{"formula": "tetragonal Be15InSn16C32 (beryllium indium tin carbide)", "sg": "P-4, no. 81", "xc": "ML-DFT-HSE06", "estimated band gap E_g [eV]": 0.00}
{"formula": "orthorhombic GeOS", "sg": "I212121, no. 24", "xc": "ML-DFT-HSE06", "estimated band gap E_g [eV]": 3.85}